Estimated by a model fitted to DFT

Within ML-predicted HSE06, Ba on Ga's site next to Ge on Ga's site in zinc-blende GaAs (remark: shallow levels aren't counted) is found to have a +1/0 thermodynamic level (from VBM) of 0.14 eV.

A complex of F at an O site and I replacing an O atom in rutile TiO2 was studied in surrogate HSE06, where its defect-pair binding energy for F_O(+1) + I_O(+3) → F_O–I_O(+4) equals 0.06 eV.

F on the O sublattice directly beside a single Ni interstitial in HfO2 in Pca21 was studied in ML-predicted HSE06, where its charge-neutral pair binding energy equals 0.8 eV.

Within ML-HSE06, Re at a Ge site paired with an extra, interstitial Li atom in diamond-cubic Ge in Fd-3m is found to have a binding energy of the +1 complex of 0.29 eV.